# A fitted model's guesses for possibly hypothetical materials

Task: estimate the ML-DFT-r2SCAN result for tetragonal FrNbF6 in P42/mcm.
Answer: high-frequency dielectric constant 2.12

Task: estimate the ML-DFT-r2SCAN result for monoclinic Sc7Zn3SeN7O2 in C2/m.
Answer: high-frequency dielectric constant 7.63

Q: What does ML-r2SCANh give for hexagonal Rb3Ba2NpO6 in P-62m?
A: The high-frequency dielectric constant is 3.29.

Q: What does ML-r2SCANh give for rhombohedral Li2Ti(CN2)3 in R-3c?
A: The high-frequency dielectric constant is 4.89.

Task: estimate the ML-DFT-r2SCAN result for tetragonal Pb2ZnGe2O7 in P-421m.
Answer: high-frequency dielectric constant 4.02

Task: estimate the ML-DFT-HSE06 result for hexagonal ordered K0.875Rb0.125Se in P-62m.
Answer: high-frequency dielectric constant 3.56

Task: estimate the ML-DFT-r2SCAN result for monoclinic Sr4Zn2Ta2O11 in Cm.
Answer: high-frequency dielectric constant 4.09

Q: What does ML-DFT-r2SCAN give for rhombohedral SbSiTe3 in R-3?
A: The optical dielectric constant calculated with r2SCAN is 15.3.

Q: What does ML-DFT-HSE06 give for monoclinic LaTeO4F in C2/m?
A: The high-frequency dielectric constant is 2.67.

Q: What does ML-DFT-HSE06 give for monoclinic K2CoI4 in P21/m?
A: The high-frequency dielectric constant is 3.31.

Task: estimate the ML-DFT-r2SCAN result for trigonal CsAgTiF6 in P312.
Answer: high-frequency dielectric constant 2.27

Q: What does ML-r2SCAN and r2SCAN+rVV10 give for monoclinic Ba2AuI3 in P21/m?
A: The high-frequency dielectric constant is 5.21.

Task: estimate the ML-DFT-r2SCAN result for YBi3Ta12O36 in Cm.
Answer: optical dielectric constant calculated with r2SCAN 5.11

Q: What does ML-DFT-HSE06 give for hexagonal LuGaO3 in P63/mmc?
A: The high-frequency dielectric constant is 3.72.

Task: estimate the ML-DFT-r2SCAN result for hexagonal MgFeAs2O7 in P-6.
Answer: high-frequency dielectric constant 3.44

Task: estimate the ML-r2SCAN and r2SCAN+rVV10 result for rhombohedral Bi6GeTe10 in R-3m.
Answer: high-frequency dielectric constant 27.1